Q: What does ML-r²SCAN+U shifted to the HSE06 gap give for CsVAs2O7 (space group P2_1/c)?
A: The predicted E_onset − Eg is 0.090 eV.